Machine-learning estimates for possibly hypothetical materials:

| compound | space group | theory | vibrational free energy at 200 K [meV per atom] |
|---|---|---|---|
| Ca<sub>5</sub>MgS<sub>6</sub> | C2/m, monoclinic | ML-r2SCAN+rVV10 | 22.5 |
| CaCuInTe<sub>3</sub> | P2<sub>1</sub>/m, monoclinic | ML-r2SCAN+rVV10 | -17.3 |
| CoGa<sub>2</sub>In<sub>2</sub>Y | P4/nmm, tetragonal | ML-r2SCAN | -4.4 |
| GaV | P2<sub>1</sub>3, cubic | ML-r2SCAN | 17.9 |
| CHgNb<sub>3</sub> | Pm-3m, cubic | ML-r2SCAN | 21.5 |
| AgAsRb<sub>2</sub>S<sub>4</sub> | P-1, triclinic | ML-r2SCAN+rVV10 | -2.9 |
| FeTa | Cmmm, orthorhombic | ML-r2SCAN | 9.8 |
| CGa<sub>2</sub>PdTa<sub>3</sub> | Fd-3m, cubic | ML-r2SCAN | 20.9 |
| NaCdPO4 | Pnma | ML-r2SCAN | 65.9 |
| ordered Cd<sub>0.25</sub>Zn<sub>0.75</sub>S | Pmn2<sub>1</sub>, orthorhombic | ML-r2SCAN | 16.0 |
| K<sub>8</sub>PbSe<sub>12</sub>Sn<sub>3</sub> | C222<sub>1</sub>, orthorhombic | ML-r2SCAN+rVV10 | -15.9 |
| O<sub>6</sub>W<sub>2</sub>Zn | C2/m, monoclinic | ML-r2SCAN+U | 55.5 |